Estimates from a network trained on simulations (not calculations):

We ran ML-r2SCAN on orthorhombic Cu1 F6 K1 Rh1 (space group No. 74) and found that its effective mass of electrons is 9 m_0.
When non-crystalline 22La₂O₃·32.9HfO₂·30.5SiO₂·14.6ZrO₂ is calculated with ML-r²SCAN+rVV10 (remark: a learned potential made the glass), the formation energy per atom is -3.6 eV atom⁻¹.
When tetragonal Br4 Cs3 F2 Np1 (space group No. 139) is calculated with ML-r²SCAN+U+rVV10, the effective mass of electrons is 5 m_0.
When the Co₃Al–a-SiO₂ interface is calculated with ML-r2SCAN (remark: a learned potential made the glass; this method failed a lab check), the EWF is 4.1 eV.
When rhombohedral Ca1 Fe2 O6 Y1 (space group No. 148) is calculated with ML-HSE06, the predicted band gap is 0.0 eV.
We ran ML-r²SCAN+rVV10 on single-layer bismuth telluride/zinc (0001) and found that its unrelaxed separation energy per unit area is 0.5 J/m^2.
When tetragonal Cr2 Re1 W2 (space group No. 139) is calculated with ML-PBEsol, the formation energy from the elements is 0.0 eV atom⁻¹.
When triclinic As12 Ba1 Rb11 Y1 Zr5 (space group No. 1) is calculated with ML-r2SCAN, the high-frequency dielectric constant is 6.2.
When tetragonal In4 Ir1 Zn1 (space group No. 140) is calculated with ML-r2SCAN, the mean linear CTE at room temperature is 16 ppm/K.
We ran ML-r²SCAN+D3 on non-crystalline Ga₁₁Si₇₁As₁₈ (remark: a learned potential made the glass) and found that its predicted gap without tail states is 1.7 eV.
When trigonal tellurium (101̄0) deposited on cubic germanium telluride (100) is calculated with ML-r²SCAN+rVV10 (remark: this method failed a lab check), the interfacial work of separation is 0.4 J/m^2.
We ran ML-r2SCAN on tetragonal Ni2 Sc1 (space group No. 139) and found that its bulk modulus B is 140 GPa.
We ran ML-r²SCAN+rVV10 on orthorhombic Cu1 La2 Sb1 Se5 (space group No. 46) and found that its formation energy from the elements is -1.4 eV atom⁻¹.
When cubic Cu1 Pt6 Rh1(111) (space group No. 225) is calculated with ML-RPBE, the sulfur adsorption energy calculated with the RPBE functional is -1.6 eV.
We ran ML-r²SCAN with HSE06 band edges on Li_Zn in trigonal O2 S1 Se1 Sr2 Zn2 (space group No. 156) (remark: further charges may be stable) and found that its transition level ε(0/1-) measured from the VBM is 0.4 eV.
We ran ML-r2SCAN on rhombohedral In5 O8 Sc1(0001) (space group No. 166) (from the bulk band edges) and found that its valence band maximum below the vacuum level is 5.1 eV.
When rhombohedral Cs3 K1 O22 Ta8 (space group No. 167) is calculated with ML-r2SCAN, the mh is 5 m_0.
We ran ML-r2SCAN on Li dissolved in Rh at 550 K and found that its free energy of grain boundary segregation is -0.3 eV.
We ran ML-r²SCAN+rVV10 on molybdenum dioxide (100) (tugarinovite structure) covered by cobalt (0001) (remark: this method failed a lab check) and found that its interfacial work of separation is 1.9 J/m^2.
We ran ML-HSE06 on monoclinic Ge2 Pb9 Rb12 Sn1 (space group No. 4) and found that its high-frequency dielectric constant is 8.
We ran ML-r2SCAN on crystalline CaC on amorphous HfO2 (remark: a learned potential made the glass) and found that its unrelaxed interfacial separation energy per unit area is 2.8 J/m^2.
We ran ML-r²SCAN+rVV10 on non-crystalline Zr₀.₆₃Si₀.₃₇O₁.₁₀₆N₀.₅₉₆ (remark: a learned potential made the glass) and found that its elastic modulus (E) is 136 GPa.
When rhombohedral Ga4 Nb3 Pt1 (space group No. 146) is calculated with ML-r2SCAN, the formation energy from the elements is -0.5 eV atom⁻¹.
We ran an ML model of a learned potential on amorphous Ge25Sb11Se64 and found that its density ρ is 4.3 g/cc.